| crystal | symmetry | case | functional | remark | result |
|---|---|---|---|---|---|
| Zr-In-Bi compound ZrInBi2 | P4/mmm | - | ML-DFT-HSE06 | - | predicted band gap 0.00 eV |
| a-Ga2O3-Al2O3-P2O5 (30 mol% Al2O3 and 26 mol% P2O5, balance Ga2O3) | - | - | ML-r²SCAN+rVV10 | a learned potential made the glass | mass density (ρ) 3.62 g/cm³ |
| ordered Sn0.5Ge0.5Te(11-23) surface | R-3m | from the bulk band edges | ML-r²SCAN+rVV10 | - | ionization potential (IP) 4.10 eV |
| Ta-V-Mo compound Ta6VMo | P2_1 | (10-2)-oriented surface | ML-DFT-PBEsol | - | vacuum work function 4.22 eV |
| PdNa2Br4F2 | I4/mmm | - | ML-r²SCAN+rVV10 | - | hole effective mass 0.90 m₀ |
| Ti-Nb-Sn compound TiNbSn2 | Pm | (001)-oriented surface | ML-DFT-r2SCAN | - | γ_surf 0.90 J m⁻² |
| interface of In0.125Al0.8125Ga0.0625As0.0625P0.9375 with Al0.375Ga0.625As0.8125Sb0.1875, strained to InP (001) | - | - | ML-HSE06 + SOC | this method failed a lab check | ΔEc (Al0.375Ga0.625As0.8125Sb0.1875 relative to In0.125Al0.8125Ga0.0625As0.0625P0.9375) 0.24 eV |
| amorphous Zr40Ti37Sr23 oxide | - | - | ML-r²SCAN with HSE06's shift | a learned potential made the glass; this method failed a lab check | predicted Tauc gap energy ET 4.51 eV |